| Formula | Symmetry | System | Functional | Remark | Donor level (+1/0) above Ev [eV] |
|---|---|---|---|---|---|
| AgIn₅Te₈ | P4̄2m | H in an interstitial position (Hᵢ) | ML-r2SCAN+rVV10 with HSE06 band edges | further charges may be stable | 0.94 |
| ZnFe2O4 | Fd-3m | interstitial O | ML-r2SCAN with HSE06 band edges | further charges may be stable | 0.94 |
| BiCuPdSe3 | P212121 | interstitial H | ML-HSE06 | further charges may be stable | 0.92 |
| Mg₃SiPN₅ | P1 | N vacancy (V_N) | ML-DD-RSH-CAM | further charges may be stable | 3.91 |
| SnSb₂O₆ | P3̄1m | O interstitial (Oᵢ) | ML-r2SCAN with HSE06 band edges | further charges may be stable | 0.37 |
| CeO2 | Fm-3m | B on O's site | ML-HSE06 | further charges may be stable | 2.69 |
| CaAl₂S₄ (calcium thioaluminate) | P4/nbm | Al antisite on the Ca site (Al_Ca) | ML-r2SCAN+rVV10 with HSE06 band edges | further charges may be stable | 2.26 |
| Tl3SiTe3 | P-1 | interstitial Si | ML-r2SCAN+rVV10 with HSE06 band edges | further charges may be stable | 0.71 |
| K2Rb3Mn5Cu5S10 | P2 | Rb vacancy | ML-r2SCAN with HSE06 band edges | further charges may be stable | 0.11 |
| Bi₂Te₃ (bismuth telluride) | Fddd | Cr-for-Te substitution (Cr_Te) | ML-r2SCAN+rVV10 with HSE06 band edges | further charges may be stable | 0.21 |
| LaAs₂ (lanthanum diarsenide) | Cc | Si-for-As substitution (Si_As) | ML-HSE06 | further charges may be stable | 0.21 |
| La₂GaN₃ | C2/c | Sc-for-La substitution (Sc_La) | ML-DD-RSH-CAM | further charges may be stable | 0.10 |
| Zn4TeSe3 | P-43m | Al on Zn's site | ML-HSE06 | further charges may be stable | 2.11 |
| Cu₂CdSnSe₃S | Cm | Cr-for-Cu substitution (Cr_Cu) | ML-HSE06 | further charges may be stable | 0.60 |
| Y3ScO6 | R-3 | Zr on Y's site | ML-DD-RSH-CAM | further charges may be stable | 6.60 |
| YSc₃O₆ | Ia3̄ | N-for-O substitution (N_O) | ML-HSE06 | further charges may be stable | 1.83 |
| ordered Hg₀.₂₅Cd₀.₇₅S | P4̄3m | F-for-S substitution (F_S) | ML-HSE06 | further charges may be stable | 1.66 |
| AgScO₂ | R3̄m | substitutional samarium on the silver site | ML-HSE06 | further charges may be stable; 4f levels left out | 2.80 |
| LiAuBr4 | P21/c | Ba on Au's site | ML-DD-RSH-CAM | further charges may be stable | 0.98 |
| Ca3HfTi2N6 | C2/m | Zr on Hf's site | ML-DD-RSH-CAM | further charges may be stable | 0.01 |
| Sr₃Lu₂O₆ | C2/m | Ca-for-Lu substitution (Ca_Lu) | ML-HSE06 | further charges may be stable | 0.31 |
| HgGa4As4Te | P21/c | As vacancy | ML-HSE06 | further charges may be stable | 0.40 |
| SrAu2O4 | I41/a | I on O's site | ML-DD-RSH-CAM | further charges may be stable | 3.01 |
| MgGeAs2 | I-42d | Te on Ge's site | ML-DD-RSH-CAM | further charges may be stable | 1.10 |
| Hf₂TlFeSiO₉ | P1̄ | O vacancy (V_O) | ML-HSE06 | further charges may be stable | 2.23 |
| Hf₂N₂Te | P6₃/mmc | N vacancy (V_N) | ML-r2SCAN with HSE06 band edges | further charges may be stable | 0.77 |
| CdZnInSbTe₂ | Cc | In antisite on the Cd site (In_Cd) | ML-r2SCAN with HSE06 band edges | further charges may be stable | 1.22 |
| Lu(SeO₃)F | P2₁/m | C-for-O substitution (C_O) | ML-HSE06 | further charges may be stable | 2.59 |
| CuGa₂IrSe₂ | Pna2₁ | Si-for-Ga substitution (Si_Ga) | ML-DD-RSH-CAM | further charges may be stable | 1.19 |
| MoP₃O₉ (molybdenum(III) metaphosphate) | Cc | Li in an interstitial position (Liᵢ) | ML-DD-RSH-CAM | further charges may be stable | 5.58 |
| Sr₂CaBP₃ | P4/mmm | P vacancy (V_P) | ML-HSE06 | further charges may be stable | 1.11 |
| Ba₃AlSb₃ | Cmce | Ba interstitial (Baᵢ) | ML-HSE06 | further charges may be stable | 0.95 |